Properties predicted by machine learning for possibly hypothetical materials.

[ML-r2SCAN] ZrFeCo5Ge (P6/mmm, no. 191): electron-phonon resistivity at 300 K = 52 μΩ-cm
[ML-r2SCAN] Sr2Pd2Pt2P3 (I-4m2, no. 119): electron-phonon resistivity at 300 K = 47 μΩ-cm
[ML-r2SCAN] Ba2Pd6B (Fm-3m): electron-phonon resistivity at 300 K = 16 μΩ-cm
[ML-r2SCAN] Si2NiC (P2_1/m, no. 11): electron-phonon resistivity at 300 K = 25 μΩ-cm
[ML-r2SCAN] Ba2CuAuN (P4/mmm, no. 123): electron-phonon resistivity at 300 K = 34 μΩ-cm
[ML-PBEsol + spin-orbit coupling] TiCu8Zn2 (C2/m, no. 12): electron-phonon resistivity at 300 K = 23 μΩ-cm
[ML-r2SCAN] ordered Mg0.25Zn0.75Ag4 (P6/mmm, no. 191): electron-phonon resistivity at 300 K = 5 μΩ-cm
[ML-r2SCAN] Pt2ZnIn2 (Immm): electron-phonon resistivity at 300 K = 9 μΩ-cm
[ML-PBEsol] Ti2Fe3Sn2 (R3m, no. 160): electron-phonon resistivity at 300 K = 119 μΩ-cm
[ML-PBEsol] Ti5Ge2C3 (Pm): electron-phonon resistivity at 300 K = 19 μΩ-cm
[ML-PBEsol + spin-orbit coupling] Ba2Sr2LaTeAu3 (C2/m, no. 12): electron-phonon resistivity at 300 K = 105 μΩ-cm
[ML-r2SCAN] Cd2In3Si (P6_322, no. 182): electron-phonon resistivity at 300 K = 20 μΩ-cm
[ML-PBEsol] ZrTi3Ni6Ag3 (P-1, no. 2): electron-phonon resistivity at 300 K = 36 μΩ-cm
[ML-r2SCAN] ScTi2N3 (P-3m1, no. 164): electron-phonon resistivity at 300 K = 25 μΩ-cm
[ML-PBEsol + spin-orbit coupling] V2Rh9Al (P4/mmm): electron-phonon resistivity at 300 K = 21 μΩ-cm
[ML-PBEsol] SeNi2Si2C (I4/mmm, no. 139): electron-phonon resistivity at 300 K = 24 μΩ-cm
[ML-r2SCAN] Ta2Ru6C (C2/m, no. 12): electron-phonon resistivity at 300 K = 35 μΩ-cm
[ML-r2SCAN] CaNiGe2 (Cmcm, no. 63): electron-phonon resistivity at 300 K = 22 μΩ-cm
[ML-r2SCAN] BaPd2Sn (Pnma, no. 62): electron-phonon resistivity at 300 K = 50 μΩ-cm
[ML-PBEsol] MnIrSi (F-43m, no. 216): electron-phonon resistivity at 300 K = 47 μΩ-cm
[ML-r2SCAN] CaAlZn2 (I-4m2): electron-phonon resistivity at 300 K = 13 μΩ-cm
[ML-PBEsol] La8Mn3Co4Si18 (P-42m, no. 111): electron-phonon resistivity at 300 K = 126 μΩ-cm
[ML-PBEsol] Cu3Pt5 (Cmmm, no. 65): electron-phonon resistivity at 300 K = 9 μΩ-cm
[ML-r2SCAN] La2ZnSn (Fm-3m): electron-phonon resistivity at 300 K = 94 μΩ-cm
[ML-PBEsol + spin-orbit coupling] thulium tritelluride (TmTe3) (Cmcm, no. 63): electron-phonon resistivity at 300 K = 21 μΩ-cm
[ML-r2SCAN] HfMgTa4SiB9 (I-4m2): electron-phonon resistivity at 300 K = 15 μΩ-cm
[ML-r2SCAN] Hf5N2 (C2/c, no. 15): electron-phonon resistivity at 300 K = 93 μΩ-cm
[ML-r2SCAN] MgNi4Ga (F-43m, no. 216): electron-phonon resistivity at 300 K = 14 μΩ-cm
[ML-r2SCAN] titanium monoboride (TiB) (Cmcm, no. 63): electron-phonon resistivity at 300 K = 14 μΩ-cm
[ML-r2SCAN] LaNi2Cu2 (I4/mmm): electron-phonon resistivity at 300 K = 20 μΩ-cm
[ML-PBEsol] Fe5Rh3 (P4/mmm, no. 123): electron-phonon resistivity at 300 K = 5 μΩ-cm
[ML-PBEsol] Sm2Ni2Cd (P4/mbm, no. 127): electron-phonon resistivity at 300 K = 41 μΩ-cm